{"compound": "Ni16GaTi15O48", "space_group": "R3", "method": "ML-r²SCAN+U", "largest atomic moment [μB]": 1.65}